Predictions of a model fitted to DFT for real and hypothetical materials

La3Ba4F17 [No. 11] / ML-r²SCAN / energy distance from the lowest conduction band to the next: 0.0 eV
B22H24O2 [No. 4] / ML-r2SCAN+rVV10 shifted to the HSE06 gap / birefringence in the long-wavelength limit: 0.06
Al10Ga2Hf [No. 63] / ML-r²SCAN / ρλ: 15 ×10⁻¹⁶ Ω m²
MnAgF6 [No. 163] / ML-r²SCAN / ∂Eg/∂p: -12 meV/GPa
ZnGeTeS6 [No. 149] / ML-r²SCAN / maximum longitudinal piezoelectric voltage coefficient: 43 mV m/N
Y2Sr3P4 [No. 15] / ML-r²SCAN / energy distance from the lowest conduction band to the next: 0.1 eV
Ag4Au9Ga13 [P-6m2] / ML-r²SCAN / ρλ: 16 ×10⁻¹⁶ Ω m²
IrCoS4 [No. 14] / ML-r2SCAN+rVV10 / N(EF) with SOC: 0.14 per eV per atom
amorphous Si88H12 oxynitride with 10% N / ML-r2SCAN+rVV10 (remark: a learned potential made the glass) / average bond length: 1.63 Å
MgNiGeO9As2 [No. 62] / ML-r2SCAN+U / energy separation to the next conduction band of the same spin: 0.6 eV
Ta2Sb5Ru [No. 55] / ML-r²SCAN / mean interband ε″ (800–2500 nm): 25
Al5CuTmO10 [No. 72] / ML-r²SCAN / C66: 107 GPa